Cmcm MgTi2O5(001) on Pmn21 Cu2CdGeS4(110)
functional: ML-r2SCAN+rVV10
remark: this method failed a lab check
work of separation (WoS): 0.55 J m-2

cubic Na2Se(111)/tetragonal CuInS2(103), coincidence cell 2
functional: ML-r2SCAN+rVV10
remark: this method failed a lab check
work of separation (WoS): 0.59 J m-2

A15 Nb3Au(100)/tetragonal Ba3In2O6(001)
functional: ML-r2SCAN+rVV10
remark: this method failed a lab check
work of separation (WoS): 2.15 J m-2

cubic Si(100)/rhombohedral Al2O3(01-12), coincidence cell 3
functional: ML-r2SCAN+rVV10
remark: this method failed a lab check
work of separation (WoS): 1.28 J m-2

cubic BAs(100)/orthorhombic TiSi(001)
functional: ML-r2SCAN+rVV10
remark: this method failed a lab check
work of separation (WoS): 2.41 J m-2

rhombohedral Y2C(0001)/cubic RhSi(110)
functional: ML-r2SCAN+rVV10
remark: this method failed a lab check
work of separation (WoS): 3.18 J m-2

orthorhombic Mg2SiO4(010)/monoclinic Cu2SiSe3(010)
functional: ML-r2SCAN+rVV10
remark: this method failed a lab check
work of separation (WoS): 1.09 J m-2

cubic NaCl(100)/monoclinic As2Se3(010)
functional: ML-r2SCAN+rVV10
remark: this method failed a lab check
work of separation (WoS): 0.22 J m-2

η′-Cu6Sn5(100)/hexagonal WSe2(0001)
functional: ML-r2SCAN+rVV10
remark: this method failed a lab check
work of separation (WoS): 0.46 J m-2

hexagonal SrAg5(0001)/triclinic Te3SeO8(001)
functional: ML-r2SCAN+rVV10
remark: this method failed a lab check
work of separation (WoS): 0.74 J m-2

rhombohedral PrAlO3(0001)/orthorhombic MgGeN2(010), coincidence cell 2
functional: ML-r2SCAN+rVV10
remark: this method failed a lab check
work of separation (WoS): 1.71 J m-2

NaCl-type HoAs(100)/cubic AlP(110)
functional: ML-r2SCAN+rVV10
remark: this method failed a lab check
work of separation (WoS): 0.68 J m-2

cubic HfN(100)/orthorhombic AgCuS(010)
functional: ML-r2SCAN+rVV10
remark: this method failed a lab check
work of separation (WoS): 1.78 J m-2

Im-3m Li(100) on Pm-3m BaZrO3(100)
functional: ML-r2SCAN+rVV10
remark: this method failed a lab check
work of separation (WoS): 1.43 J m-2

Pnnm FeSe2(101) on Fm-3m NiO(100)
functional: ML-r2SCAN+rVV10
remark: this method failed a lab check
work of separation (WoS): 0.80 J m-2

Pnma YScO3(100) on P-4m2 Ga2AsP(100) [zincblende (110)]
functional: ML-r2SCAN+rVV10
remark: this method failed a lab check
work of separation (WoS): 1.42 J m-2